Crystal & Space group & Functional & Vibrational contribution to the free energy at 600 K [meV/atom] \\
\hline
Dy$_2$S$_3$ & #139 & ML-DFT (r2SCAN) & -148 \\
Cr$_3$NbS$_8$ & #8 & ML-r2SCAN+rVV10 & -91 \\
YFe3Cu4Se6O2 & C2/m & ML-DFT (r2SCAN) & -161 \\
In$_2$IrLa$_2$Pt & #156 & ML-DFT (r2SCAN) & -243 \\
Mo$_3$S$_8$Zr & #187 & ML-r2SCAN+rVV10 & -77 \\
ClTeTl & #129 & ML-DFT (r2SCAN) & -277 \\
MgP2 & C2/c & ML-r2SCAN+rVV10 & -84 \\
O$_{18}$RhSe$_3$Y$_4$Zn & #14 & ML-DFT (r2SCAN) & -36 \\